Au2SiO3 in C2/c was studied in ML-HSE06, where its electronic polarisability equals 12 Å³ per formula unit.
Within ML-r²SCAN, Zn6Ag3La2 in P-62m is found to have an absorption of a small sphere in water (700 to 1350 nm) of 3.7 μm²/μm³.
Within ML-r²SCAN, SrCa5Ag6 in P2/m is found to have an interband ε2 (2 eV) of 9.
Within ML-r²SCAN, ScIrGa4 in Cmcm is found to have a lowest plasma frequency of 3.4 eV.
Within ML-r²SCAN with HSE06 band edges, TiRe on N-terminated diamond(111) (remark: this method failed a lab check) is found to have a hole barrier of 3.5 eV.
AuPt3 in I4/mmm was studied in ML-r²SCAN, where its daylight through a 10 nm film equals 18 %.
Fe3La2Br in P-6m2 was studied in ML-r²SCAN, where its sunlight absorbed by an opaque piece equals 50 %.
CaZnSe2 in P3m1 was studied in ML-r²SCAN+rVV10 shifted to the HSE06 gap, where its refractive index at long wavelengths equals 2.4.
TaRhSr2O6 in P21/c was studied in ML-r²SCAN with spin–orbit coupling, where its r2SCAN gap with the coupling equals 1.5 eV.
Within ML-r²SCAN+rVV10, C7H5Cl2O2Pt in Pc is found to have a distance to the next valence band of 0.00 eV.
Within ML-r²SCAN with HSE06's shift, amorphous indium germanium gallium aluminum oxide (In0.45Ge0.35Ga0.13Al0.07O1.675) (remark: a learned potential made the glass; this method failed a lab check) is found to have a refractive index at 633 nm of 1.93.
Within ML-r²SCAN+rVV10, Cr3Tl6MgNa3Cl24 in R-3 is found to have a volume of 26 Å³/atom.
YbRbS2 in C2/m (calculated at 300 K) was studied in ML-r²SCAN+rVV10, where its median speed (heat carriers) equals 1.9 km/s.
Within ML-r²SCAN, Ni2Zn3Sn2 in P63/mmc is found to have an interband ε2 (3 eV) of 16.
Within ML-r²SCAN, a neutral chromium-site vacancy (V_Cr) in Li2Cr2O7 (lithium dichromate) in C2/m (chromium chemical potential at its upper limit) is found to have a unrelaxed formation energy of 16 eV.
Within ML-r²SCAN, CrMnRh6 in P4/mmm is found to have a density of 11 g/cm³.